ML-r²SCAN+rVV10 predicts that neodymium (0001) deposited on K3OI (100), coincidence cell 2 (remark: this method failed a lab check) has a work of separation of 1.28 J/m².
ML-DFT-r2SCAN predicts that Mg6AuGa [P-6m2] has a plasma frequency of 5.42 eV.